Estimates from a network trained on simulations for possibly hypothetical materials (not first-principles results)

When Rb2PdRh2S4 in Fmmm is calculated with ML-HSE06, the predicted band gap is 1.53 eV.

When Ba7ZrTa16O48 in P1 (at 300 K) is calculated with ML-r2SCAN, the isotopically pure lattice thermal conductivity is 2.20 W/(m K).

We ran ML-r2SCAN on a single Rb ↔ Cr site swap in monoclinic Rb2Cr2O7 in C2/c (charge: 0) and found that its energy to exchange two nearby atoms is 5.21 eV.

When rhombohedral K2SnTeO6 in R3 is calculated with ML-r2SCAN, the electron effective mass is 0.49 m_e.

We ran ML-r²SCAN+rVV10 on monoclinic Rb8PuTi3Ag8Te16 in Pc and found that its formation energy is -0.82 eV/atom.

We ran ML-r²SCAN+rVV10 on In0.16Ge0.12S0.72 glass (remark: a learned potential made the glass) and found that its formation energy is -0.30 eV/atom.

When orthorhombic Y3GaC3 in Pmma is calculated with ML-r²SCAN+rVV10, the predicted band gap is 0.00 eV.

When cubic ordered BaTe0.25S0.75 in P-43m is calculated with ML-r2SCAN, the formation energy is -2.17 eV/atom.

When Cu3Au-type MgPt3 (110) is calculated with ML-r²SCAN+rVV10, the surface energy is 2.17 J/m2.

When molybdenum diselenide monolayer contacted by cobalt disilicide (111) is calculated with ML-r²SCAN+rVV10 with HSE06 band edges (remark: this method failed a lab check), the electron barrier is 1.23 eV.

We ran ML-r²SCAN+U+rVV10 on monoclinic NbVCl6 in P2/m and found that its bulk modulus is 20.0 GPa.

When monoclinic Ba3Nb2S9 in P2_1/c is calculated with ML-r²SCAN+rVV10, the bulk modulus is 40.2 GPa.